# Properties predicted by machine learning for known or invented materials

| Crystal | Space group | System | Theory | Energy of occupied surface states above the valence band maximum [eV] |
|---|---|---|---|---|
| CaNiSn2O6 | C2/c | (110) surface | ML-r²SCAN | 0.32 |
| Sr2Sn3O8 (001) | C2/m | - | ML-r²SCAN | 0.28 |
| BaTe (barium telluride) | Fm-3m | (110) surface plane | ML-r2SCAN+rVV10 | 0.34 |
| Ba2In2O5 (barium indate) | I422 | (100) surface plane | ML-r2SCAN+U | 0.21 |
| RbGaO2 | P63/mmc | (10-10) surface | ML-r²SCAN | 0.31 |
| NdP3O9 (neodymium metaphosphate) | C222_1 | (110) surface plane | ML-r²SCAN | 0.6 |
| LaGaO2 (02-21) | R-3m | - | ML-r²SCAN | 0.18 |
| Ba7SiO4(BO3)3Br (11-20) | P6_3mc | - | ML-r²SCAN | 0.28 |
| Li2SnO3 (lithium stannate) | C2/c | (101) surface plane | ML-r²SCAN | 0.43 |
| Pt2TeO6 (100) | Cmce | - | ML-r²SCAN | 0.20 |
| Sc2TiO5 (131) | Cmc2_1 | - | ML-r²SCAN | 0.40 |
| Li2SrPbSb2 | P-3m1 | (10-13) surface | ML-r²SCAN | 0.15 |
| HgScCrS4 | Imma | (011) surface | ML-r²SCAN | 0.26 |
| UI4Cl5 (010) | P-1 | - | ML-r2SCAN+rVV10 | 0.20 |
| GaMoO4F (100) | P4/nmm | - | ML-r2SCAN+U | 0.31 |
| In2O(AsO4) | P-1 | (1-10) surface plane | ML-r²SCAN | 0.18 |
| SnTiO4 (010) | P2/c | - | ML-r²SCAN | 0.24 |
| KBrO3 (potassium bromate) | Pnma | (100) surface plane | ML-r²SCAN | 0.13 |
| Sr3O(OH)2I2 (22-1) | C2/m | - | ML-r²SCAN | 0.35 |
| Sc2V4O13 | C2/c | (110) surface | ML-r²SCAN | 0.45 |
| γ-calcium orthogermanate (001) | - | - | ML-r²SCAN | 0.45 |
| CMo2TeO9 (102) | P2_1 | - | ML-r²SCAN | 0.32 |
| CaMnO3 | R-3 | (10-17) surface | ML-r2SCAN+U | 0.6 |
| Ce7TiO16 (111) | P-1 | - | ML-r²SCAN | 0.20 |
| MgAl4O7 | C2/c | (001) surface | ML-r²SCAN | 1.1 |
| Sr2YSbO6 | R-3 | (10-14) surface | ML-r²SCAN | 0.52 |
| LiAuF5 (1-10) | P-1 | - | ML-r²SCAN | 0.32 |
| KCr3O8 | C2/m | (31-2) surface | ML-r2SCAN+U | 0.34 |
| orthorhombic perovskite yttrium scandate (100) | - | - | ML-r²SCAN | 0.28 |
| BiInO3 (bismuth indate) | P6_3/mmc | (10-11) surface plane | ML-r²SCAN | 0.19 |
| AgBiOSe (110) | Pca2_1 | - | ML-r²SCAN | 0.21 |
| ScMoO4 (010) | C2/c | - | ML-r2SCAN+U | 0.44 |